Properties predicted by machine learning:

[ML-HSE06+SOC] interface of CdSSe (81.25% Se) with HgTe, strained to ZnTe (001) (remark: this method failed a lab check): VBO (CdS0.1875Se0.8125 relative to HgTe) = -1.36 eV
[ML-r2SCAN with HSE06 band edges] ErGa2 on AlP(110) (remark: this method failed a lab check; 4f levels left out): electron barrier height = 0.56 eV
[ML-r2SCAN] ordered In1.5Al0.5O3(01-12) surface (space group R-3): surface energy = 1.37 J/m²
[ML-r2SCAN+rVV10 with HSE06 band edges] cubic TaC (100) on a tetragonal Ba2PbO4 (001) substrate (remark: this method failed a lab check): electron barrier height = -0.15 eV
[ML-r2SCAN] Ag3Mg(100) surface (space group I4/mmm): surface energy = 1.02 J/m²
[ML-r2SCAN+rVV10 with HSE06 band edges] SnO monolayer supported on Mg (0001) (remark: this method failed a lab check): electron barrier height = 1.48 eV
[ML-r2SCAN] PtGa2Nb (space group Ama2): formation energy from the elements = -0.53 eV/atom
[ML-HSE06] Ti6Al11As2Au5 (space group I4mm): estimated electronic band gap = 0.00 eV
[ML-r2SCAN+D3] amorphous Si19Sb11As9Se61 (remark: a learned potential made the glass): energy of formation per atom = -0.28 eV/atom
[ML-r2SCAN+rVV10] BL Ta2AuS4 (remark: this method failed a lab check): work of adhesion (Wad) = 0.399 J/m²
[ML-r2SCAN+rVV10] α-B6O (01-12) with a tetragonal PtS (101) overlayer (remark: this method failed a lab check): ideal work of separation (W_sep) = 2.38 J/m²
[ML-r2SCAN+rVV10] BiCeLiS4 (space group Imma): formation energy from the elements = -1.34 eV/atom
[ML-r2SCAN] RhAg2KF6 (space group R-3): estimated electronic band gap = 2.14 eV
[ML-r2SCAN] Rh2PtBa(103) surface (space group Immm): surface energy = 1.11 J/m²
[ML-r2SCAN+rVV10 with HSE06 band edges] cubic LiBr (100)/tetragonal AgGaS2 (110) heterostructure: VBO (LiBr relative to AgGaS2) = -1.33 eV
[an ML model of a dielectric-dependent hybrid+SOC] interface of La0.5Y0.5ScO3 with BaSnO3, strained to PrScO3 (001) (remark: this method failed a lab check): VBO (La0.5Y0.5ScO3 relative to BaSnO3) = 0.61 eV